Surrogate-model predictions

formula, system, functional, remark, (2+/+) double donor level above the valence band [eV]
rock-salt magnesia, magnesium-site lanthanum paired with vanadium at an interstitial site, ML-predicted HSE06, shallow levels aren't counted, 4.94